As10HfSe13 [No. 47] / ML-r2SCAN / ωp 2.47 eV
intermetallic Ti2MoGa [No. 123] / ML-r2SCAN / ωp 4.03 eV
intermetallic SmZnRhIr [No. 6] / ML-r2SCAN / ωp 3.66 eV
Ag8Al6Ni3SiY [No. 139] / ML-r2SCAN / ωp 4.72 eV
Y2RuP (yttrium ruthenium phosphide) [No. 38] / ML-r2SCAN / ωp 2.82 eV
intermetallic BaLa4Al5 [No. 123] / ML-r2SCAN / ωp 3.05 eV
Sn2Co12P7 (tin cobalt phosphide) [No. 174] / ML-r2SCAN / ωp 1.54 eV
Ag4Cu12Ga13Hf9Zn [No. 189] / ML-r2SCAN / ωp 2.47 eV
NiBeP [Pnma] / ML-r2SCAN / ωp 4.20 eV
intermetallic Li3RhGa4 [No. 148] / ML-r2SCAN / ωp 4.22 eV
intermetallic Sr2Mg2Pd4Rh [No. 123] / ML-r2SCAN / ωp 3.53 eV
Zr2Mo3Si3 [Ibam] / ML-r2SCAN / ωp 2.59 eV